Ba₃GaO (Pnma) by ML-r²SCAN+rVV10 => shear elastic modulus 15.0 GPa
NaMgZnAlTe4 (Pc) by ML-r²SCAN+rVV10 => K0 35.6 GPa